In6C3N2 [R-3m], neutral indium vacancy, In-rich limit
functional: ML-r2SCAN
defect formation energy: 1.26 eV

V2Nb5Ti5 [C2/m], neutral vanadium vacancy, V-rich limit
functional: ML-r2SCAN
defect formation energy: 2.13 eV

Pt3NaH4 [Pm-3n], neutral hydrogen vacancy, H-rich limit
functional: ML-r2SCAN
defect formation energy: -0.09 eV

USrS3 [P-3], neutral uranium vacancy, U-rich limit
functional: ML-r2SCAN
defect formation energy: 5.61 eV

TiLuCN [P4/mmm], neutral nitrogen vacancy, N-rich limit
functional: ML-r2SCAN
defect formation energy: 2.95 eV

V4Nb7TiS16 [Pma2], neutral niobium vacancy, Nb-rich limit
functional: ML-r2SCAN+rVV10
defect formation energy: 4.02 eV

YSb3Te6 [R3m], neutral antimony vacancy, Sb-rich limit
functional: ML-r2SCAN
defect formation energy: 1.04 eV

Al2P2O7 [Fd-3m], neutral oxygen vacancy, O-rich limit
functional: ML-r2SCAN+U
defect formation energy: 4.06 eV